Sn2Ga3Nb8Zr3Mg (#156) | ML-DFT-r2SCAN | bulk modulus B0 138 GPa
Zr4O5N2 (#1) | ML-DFT-r2SCAN | modulus of elasticity in shear 101 GPa
(0001)-oriented SnHf4C3 surface (#194) | ML-RPBE | carbon adsorption energy calculated with the RPBE functional 1.23 eV
GaAg2BTe4 (#31), substitutional magnesium impurity at the gallium site | ML-r2SCAN+rVV10 with HSE06 band edges (remark: further charges may be stable) | charge-state transition level (-/0) referenced to the VBM 0.03 eV
amorphous Si62C16H22 at 2.322 g/cm³ | ML-DFT-r2SCAN (remark: a learned potential made the glass) | static relative permittivity 14.5
amorphous SiO2–HfO2 dielectric stack incorporating a layer of Ca–Tc–O with cation fractions of 50% Ca and 50% Tc | ML-DFT-r2SCAN (remark: a learned potential made the glass; this method failed a lab check; the HfO2 is largely crystalline) | Vt shift -0.570 V
NpNi2Rb2S4 (#12) | ML-DFT-r2SCAN | plasma frequency 1.17 eV
C16H14N2O2S (#2) | ML-r2SCAN+rVV10 | modulus of elasticity in shear 5.3 GPa
melt-quenched amorphous Ba/Hf-doped Ta2O5 (7 cation % Ba and 5 cation % Hf) | ML-r2SCAN+rVV10 (remark: a learned potential made the glass) | volumetric mass density 7.51 g/cc
TiP2O7 (#149), interstitial titanium, in the growth that favours it most | ML-r2SCAN with HSE06 band edges (remark: further charges may be stable) | E_form (EF at midgap) -1.23 eV
AlIn7As8 (#216), substitutional chromium impurity at the indium site, in the growth that favours it most | ML-r2SCAN+rVV10 with HSE06 band edges (remark: further charges may be stable) | E_form (EF at midgap) 1.40 eV
Pm-3m SrTiO3(100) on Fd-3m La2Zr2O7(110) | ML-r2SCAN+rVV10 with HSE06 band edges | barrier height for holes going from SrTiO3 to La2Zr2O7 0.45 eV
Cu2YC2 (#127) | ML-DFT-PBEsol | heat of formation -0.10 eV per atom
AgGaCrLa2SbS9 (#36) | ML-r2SCAN+rVV10 | electron effective mass m* 3.0 m_e
(11-1)-oriented Ga6Ge3Rh2 surface (#5) | ML-DFT-r2SCAN | electron work function 4.41 eV
Eu2Nb4InCu4Bi5 (P4/nmm), (201) surface | ML-r2SCAN+rVV10 | γ_surf 1.07 J m⁻²
Zr4C3Ga (#194) | ML-DFT-r2SCAN | modulus of elasticity in shear 127 GPa
YRh2 on a GaN(000-1) substrate | ML-r2SCAN with HSE06 band edges (remark: this method failed a lab check) | n-type Schottky barrier height 0.25 eV
Ga5O9B (#36), neutral missing gallium atom, Ga-rich | ML-DFT-r2SCAN | formation enthalpy 9.10 eV
AgNiO3 (#194) | ML-r2SCANh | estimated band-gap energy 0.00 eV
PdBe15O16 (#217) | ML-DFT-r2SCAN | estimated band-gap energy 1.70 eV
melt-quenched amorphous Si16.2Al13.3Ta6.5O55.1N9 | an ML model of a learned potential | volumetric mass density 3.63 g/cc
Ge3O3N2 (#55), temperature: 300 | ML-DFT-r2SCAN | r2SCAN-BTE orientationally averaged lattice thermal conductivity at room temperature in the isotopically pure limit 24.3 W/m·K
Hf4CsO7N (#15) | ML-DFT-r2SCAN | electron effective mass m* 2.60 m_e
MgPt2P (Pnma) | ML-DFT-r2SCAN | estimated band-gap energy 0.00 eV
melt-quenched amorphous indium-germanium-tellurium-sulfur (3 at.% In, 7 at.% Ge, 38 at.% Te and 52 at.% S) | ML-r2SCAN+rVV10 (remark: a learned potential made the glass) | formation energy per atom 0.00 eV per atom
Ga2NiTeO6 (#9) | ML-r2SCAN+U and HSE06 | high-frequency dielectric constant 4.12
Cr on Ge(001) | ML-DFT-r2SCAN | interface energy E_int 1.49 J m⁻²
Ca8MgAs6 (#148) | ML-r2SCAN+rVV10 | bulk modulus B0 42.2 GPa
In0.5Ga0.5P/In0.25Ga0.75As0.25Sb0.75 heterostructure on InP(001) | ML-HSE06 with spin–orbit coupling (remark: this method failed a lab check) | barrier height for electrons going from In0.5Ga0.5P to In0.25Ga0.75As0.25Sb0.75 0.03 eV
GaSc2Zr2O2F18 (#19) | ML-r2SCAN+rVV10 | bulk modulus B0 43.8 GPa
Pm-3m AuZn(110) on Pnma SnS(100) | ML-r2SCAN+rVV10 with HSE06 band edges (remark: this method failed a lab check) | n-type Schottky barrier height 0.63 eV